Estimated by a model fitted to DFT

compound & symmetry & system & functional & kinetic barrier to long-range diffusion [eV] \\
\hline
ZrO2 & P42/nmc & diffusing In interstitials in charge state +3, tetragonal & ML-predicted HSE06 & 2.21 \\